Estimates, from a fitted model

Columns: ML-estimated static dielectric constant; ML-estimated bulk modulus B [GPa]
Ta2CuH4O8: 13.2 82
BaZrTeS6: 14.0 31.7
Br9ErFe3: 6.2 17.8
Ba2Ho0.95Pr0.05NbCe0.018O6.036: 40.1 146
HfO8P2Sr: 9.4 70
HoNbO6Ti: 25.6 158
Ba2Nb4O15Sr3 (P-3m1, #164): 53 115
SnSiO4: 8.8 133
CaBr1.96I0.04 (Pnnm, #58): 6.7 19.4
Ba3MoO6: 29.9 92
VSnBr7O: 6.7 9.8
Ca0.15Sr0.85LaGaO4: 22.8 130
HLi3O8Se2: 5.7 33.4
Ge2MgO7Pb2: 20.2 71
LuNi2O4: 13.1 172
TbNbTiO6: 28.3 151
Li4NaNbO5 (P-1, #2): 13.1 81
Eu2Si2O7: 10.0 129
Cl25Fe3Li18Tl: 7.5 30.6
O6Pr6S7Zr2: 24.1 98
K7P4Ta: 9.5 19.9
Ba2EuO6V: 20.1 95
CsO6PW: 17.0 59
CoFe2O6Sn: 15.7 186